Estimated by a model fitted to DFT

According to estimated HSE06, Zn_Y-Hf_Y in cubic O3Y2 has a binding energy of the complex for Hf_Y⁻¹ + Zn_Y⁻¹ ⇌ (Hf_Y-Zn_Y)⁻² (> 0 is attractive) of 0.8 eV.
According to ML-estimated HSE06, Te_C-B_C in diamond (C) has a binding energy of the complex for B_C⁻¹ + Te_C⁺¹ ⇌ (B_C-Te_C)⁰ (> 0 is attractive) of 1.77 eV.
At the ML-predicted HSE06 level, C on Ge's site next to Sb on Ge's site in diamond-cubic Ge (Fd-3m) shows a binding energy of the complex for C_Ge⁰ + Sb_Ge⁺¹ ⇌ (C_Ge-Sb_Ge)⁺¹ (> 0 is attractive) of -0.05 eV.
At the ML-predicted HSE06 level, Si_i-Ag_Si in diamond cubic Si (Fd-3m, No. 227) shows a binding energy of the complex for Ag_Si⁻¹ + Si_i⁰ ⇌ (Ag_Si-Si_i)⁻¹ (> 0 is attractive) of 2.84 eV.
According to estimated HSE06, N_i-Sn_Hf in monoclinic HfO2 (P2_1/c, No. 14) has a binding energy of the complex for Sn_Hf⁰ + N_i⁺³ ⇌ (Sn_Hf-N_i)⁺³ (> 0 is attractive) of 0.56 eV.
At the ML-estimated HSE06 level, Y_Hf-In_Zr in monoclinic ordered Hf0.5Zr0.5O2 (Pc, No. 7) (chemically ordered alloy) shows a binding energy of the complex for In_Zr⁻¹ + Y_Hf⁻¹ ⇌ (In_Zr-Y_Hf)⁻² (> 0 is attractive) of -0.13 eV.
At the ML-estimated HSE06 level, Si_Ge-Be_Ge in argutite (GeO2) shows a binding energy of the complex for Be_Ge⁻² + Si_Ge⁰ ⇌ (Be_Ge-Si_Ge)⁻² (> 0 is attractive) of 0.09 eV.
At the ML-HSE06 level, Mn_Zr-Hf_Zr in monoclinic O2Zr shows a binding energy of the complex for Hf_Zr⁰ + Mn_Zr⁻² ⇌ (Hf_Zr-Mn_Zr)⁻² (> 0 is attractive) of 0.01 eV.